Estimated by a model fitted to DFT

{"compound": "Be (0001) (P63/mmc)/SiC (110) (F-43m)", "method": "surrogate r²SCAN+rVV10", "remark": "this method failed a lab check: work of separation", "work of separation [J m⁻²]": 2.76}
{"compound": "Si (110) (Fd-3m)/Sr2NI (0001) (R-3m)", "method": "surrogate r²SCAN+rVV10", "work of separation [J m⁻²]": 0.51}
{"compound": "Fe3Si (100) (Fm-3m)/AgCl (100) (Fm-3m)", "method": "surrogate r²SCAN+rVV10", "remark": "this method failed a lab check: work of separation", "work of separation [J m⁻²]": 1.51}
{"compound": "CsICl2 (01-12) (R-3m)/GaN (0001)A (P63mc)", "method": "surrogate r²SCAN+rVV10", "work of separation [J m⁻²]": 1.02}
{"compound": "Pnma NaMgF3(010) on P4/nmm PbBrF(001)", "method": "surrogate r²SCAN+rVV10", "work of separation [J m⁻²]": 0.23}
{"compound": "LaRhO3 (001) (Pnma)/YScO3 (001) (Pnma)", "method": "surrogate r²SCAN+rVV10", "work of separation [J m⁻²]": 3.57}
{"compound": "Al (111) (Fm-3m)/CuBS2 (101) (I-42d)", "method": "surrogate r²SCAN+rVV10", "remark": "this method failed a lab check: work of separation", "work of separation [J m⁻²]": 1.42}
{"compound": "ThOS (001) (P4/nmm)/RuS2 (100) (Pa-3)", "method": "surrogate r²SCAN+rVV10", "work of separation [J m⁻²]": 1.66}
{"compound": "Pm-3m SrTl(110) on P4/mmm BaNb4O6(001)", "method": "surrogate r²SCAN+rVV10", "work of separation [J m⁻²]": 1.17}
{"compound": "P21/c LaTaO4(001) on Fm-3m AgCl(110)", "method": "surrogate r²SCAN+rVV10", "work of separation [J m⁻²]": 1.04}
{"compound": "P6/mmm BaAg5(10-10) on Pnma SrNbO3(010)", "method": "surrogate r²SCAN+rVV10", "work of separation [J m⁻²]": 1.2}
{"compound": "TiSe2 (0001) (P-3m1)/Mg3Nb6O11 (0001) (P-3m1)", "method": "surrogate r²SCAN+rVV10", "remark": "this method failed a lab check: work of separation", "work of separation [J m⁻²]": 1.28}
{"compound": "P4/mmm Ba2Nb5O9(001) on P4/mmm FeNi(001)", "method": "surrogate r²SCAN+rVV10", "work of separation [J m⁻²]": 2.17}
{"compound": "Fd-3m HfW2(100) on F-43m GaP(100)", "method": "surrogate r²SCAN+rVV10", "remark": "this method failed a lab check: work of separation", "work of separation [J m⁻²]": 4.58}
{"compound": "ZrB12 (100) (Fm-3m)/LiCl (100) (Fm-3m)", "method": "surrogate r²SCAN+rVV10", "remark": "this method failed a lab check: work of separation", "work of separation [J m⁻²]": 0.48}
{"compound": "Rh (110) (Fm-3m)/SrTiO3 (100) (Pm-3m)", "method": "surrogate r²SCAN+rVV10", "remark": "this method failed a lab check: work of separation", "work of separation [J m⁻²]": 1.95}